Machine-learning estimates, not calculations

With surrogate r²SCAN+rVV10, we obtain for the Pd₂Si(0001) (P6̄2m)/Bi₂O₂Se(112) (I4/mmm) interface (remark: this method failed a lab check: work of separation) a separation work of 1.17 J m⁻².